| compound | theory | remark | n-SBH [eV] |
|---|---|---|---|
| 1L α-In₂Se₃ (tetrahedral In down) on a Ni(111) electrode | ML-r2SCAN+rVV10 with HSE06 band edges | this method failed a lab check | 0.25 |